Estimates for ideal, clean interfaces

surrogate r2SCAN+rVV10 run on Pbcn Mo2C(010) on a P6_3/m AcCl3(10-10) substrate (remark: this method failed a lab check: work of separation) finished: work of separation = 1.19 J/m²
surrogate r2SCAN+rVV10 run on P6/mmm TaB2(0001) on a P6_3mc CdS(10-10) substrate (remark: this method failed a lab check: work of separation) finished: work of separation = 2.2 J/m²